Values estimated by a neural network for known or invented materials (not simulated directly).

ML-HSE06 hybrid DFT gives NaZr₂Sn₃SbO₁₃ (P2₁) an estimated electronic band gap of 4.05 eV.
ML-DFT (PBEsol) predicts that the (10-10) surface of ZrTaTiNbB2 (P-62m) has a γ_surf of 2.74 J m-2.
an ML model of a dielectric-dependent hybrid + SOC predicts that PbTiO3/LaAl0.25Lu0.75O3 on YScO3(001) (remark: this method failed a lab check) has an E_c(second layer) - E_c(first layer) of 3.48 eV.
ML-r2SCAN+rVV10 predicts that double-layer Cd(OH)₂ (remark: this method failed a lab check) has a work of adhesion (W_ad) of 0.549 J m-2.
ML-r2SCAN meta-GGA gives the (0001) surface of Tm3N2 (P-3m1) a γ_surf of 1.34 J m-2.
ML-r2SCAN meta-GGA predicts that NbCu₄Ga (C2/m) has a plasma frequency ω_p of 4.34 eV.
ML-r2SCAN meta-GGA gives Ta4Ni2Li3 (Imm2) a shear modulus of 50 GPa.
ML-r2SCAN+D3 predicts that Ga₀.₂₄Ge₀.₀₆Sb₀.₂₆S₀.₄₄ glass (remark: a learned potential made the glass) has a formation energy per atom of -0.38 eV/atom.
ML-HSE06, on the structure from r2SCAN predicts that Ca₄HfN₄ (P1̄) has an ion-clamped dielectric constant from the HSE06 hybrid functional of 5.12.
ML-r2SCAN meta-GGA predicts that the (310) face of VTi (Pm3̄m) has a γ_surf of 2.18 J m-2.
ML-r2SCAN and r2SCAN+rVV10 gives TlYSe2 (R-3m) a total (electronic + ionic) dielectric constant of 20.5.
ML-r2SCAN meta-GGA predicts that BaCa₂MgAg₄ (R3̄m) has a shear modulus of 12.2 GPa.
ML-HSE06 + SOC predicts that CdSe/AlAs0.75Sb0.25 on GaSb(110) (remark: this method failed a lab check) has an E_c(second layer) - E_c(first layer) of 0.79 eV.
ML-RPBE gives the (130) surface of FeCo2Si3 (P212121) a γ_surf of 1.79 J m-2.
ML-r2SCAN meta-GGA predicts that Y₂MgZrO₆ (P2₁/c) has an ε_elec from r2SCAN of 4.11.
ML-r2SCAN, quasi-harmonic to first order gives Ag₃SnGe₄Au₃Se₁₁ (Cc) a mean linear thermal expansion coefficient at 300 K from r2SCAN of 12.0 ppm/°C.